ML estimates for known or invented materials:

ML-r²SCAN run on Ca3La3NiIrW (space group P-43m) finished: shear modulus = 18 GPa
ML-r²SCAN run on Ga4Si (space group R-3m) finished: shear modulus = 18 GPa
ML-r²SCAN run on La₅CuAl₁₉ (space group No. 107) finished: shear modulus = 39 GPa
ML-r2SCAN+rVV10 run on BaTbAgTe₃ (space group No. 63) finished: shear modulus = 20 GPa
ML-r²SCAN run on BaCaMg₂Rh (space group No. 123) finished: shear modulus = 19 GPa
ML-r²SCAN run on HfNb₂N₂ (space group No. 166) finished: shear modulus = 111 GPa
ML-r²SCAN run on DyCu₂Ga₂ (space group No. 139) finished: shear modulus = 41 GPa
ML-r²SCAN run on Ba₂AuSn₃Ga₄ (space group No. 115) finished: shear modulus = 21 GPa